Surrogate-model predictions

Q: What does estimated r2SCAN+rVV10 give for a KH(110) (Fm-3m)/BaMg₂As₂(0001) (P-3m1) stack?
A: The work of separation is 0.76 J/m².

Q: What does estimated r2SCAN+rVV10 give for a WSi₂(110) (I4/mmm)/OsAl₂(001) (I4/mmm) stack (remark: this method failed a lab check: work of separation)?
A: The work of separation is 3.17 J/m².

Q: What does estimated r2SCAN+rVV10 give for Fm-3m Co2FeAl(110) on Pm-3m SrTl(110)?
A: The work of separation is 2.18 J/m².

Task: estimate the estimated r2SCAN+rVV10 result for a CaGeN₂(110) (I-42d)/KYS₂(0001) (R-3m) stack.
Answer: work of separation 0.64 J/m²

Q: What does estimated r2SCAN+rVV10 give for a Sb₂TeSe₂(0001) (R3m)/ZnSe(111)A (F-43m) stack?
A: The work of separation is 0.32 J/m².

Task: estimate the estimated r2SCAN+rVV10 result for a LiI(110) (Fm-3m)/Ca₂PI(10-14) (R-3m) stack.
Answer: work of separation 0.44 J/m²

Q: What does estimated r2SCAN+rVV10 give for a Zr(0001) (P6₃/mmc)/ScAs(100) (Fm-3m) stack?
A: The work of separation is 2.67 J/m².

Q: What does estimated r2SCAN+rVV10 give for a NbB(001) (Cmcm)/Mg(10-11) (P6₃/mmc) stack?
A: The work of separation is 2.46 J/m².

Task: estimate the estimated r2SCAN+rVV10 result for P63/mmc Co(10-11) on F-43m GaSb(110) (remark: this method failed a lab check: work of separation).
Answer: work of separation 2.13 J/m²

Task: estimate the estimated r2SCAN+rVV10 result for an Ir₃Si₄(100) (Pnma)/MgSe(100) (Fm-3m) stack (remark: this method failed a lab check: work of separation).
Answer: work of separation 0.94 J/m²

Q: What does estimated r2SCAN+rVV10 give for a Lu₂Ti₂O₇(110) (Fd-3m)/CdS(110) (F-43m) stack?
A: The work of separation is 0.53 J/m².

Task: estimate the estimated r2SCAN+rVV10 result for a Mo₂GaC(0001) (P6₃/mmc)/Co₂AlSi₂(11-20) (P-3m1) stack.
Answer: work of separation 4.67 J/m²